Machine-learning estimates, not calculations

ML-estimated r2SCAN+rVV10 run on TiAl(101) on ZnF2(100) (rutile structure) (remark: this method has passed no lab check, and failed one on pairs that react) finished: work of separation (WoS) = 2.08 J/m^2